# A fitted model's guesses for materials that may not exist

compound & symmetry & system & theory & remark & result \\
\hline
Al37.3Sc4.1O51.6N7 glass & - & - & ML-DFT (r2SCAN) & a learned potential made the glass & estimated band gap including tail states 3.47 eV \\
AgNbO3/YSc0.5Lu0.5O3 on Sr0.5Ca0.5HfO3(001) & - & - & an ML model of a dielectric-dependent hybrid with spin–orbit coupling & this method failed a lab check & conduction band offset (second layer relative to the first layer) 3.84 eV \\
orthorhombic Bi3Se2Br & Cmmm, #65 & - & ML-hybrid DFT (HSE06) & - & estimated VBM–CBM gap 0.00 eV \\
Ga0.4375In0.5625Sb/In0.625Ga0.375As0.625Sb0.375, pseudomorphic on CdS0.5Se0.5(001) & - & - & ML-HSE06 with spin–orbit coupling & this method failed a lab check & conduction band offset (second layer relative to the first layer) -0.54 eV \\
CuHg2BSe4 & I-4 & - & ML-r²SCAN+rVV10 & without LO-TO splitting & top zone-centre optical mode 538 cm^-1 \\
monoclinic Ce3Ni3Ge7Ir2Ru4(10-1) surface & P2, #3 & - & ML-DFT (r2SCAN) & - & vacuum work function 3.88 eV \\
monoclinic TiFe15P64 & C2, #5 & P vacancy & ML-r²SCAN with HSE06 band edges & further charges may be stable & (+/0) defect level above the top of the valence band 0.62 eV \\
tetragonal BaGd2PdO5(310) surface & P4/mbm, #127 & - & ML-DFT (r2SCAN) & - & IP 4.09 eV \\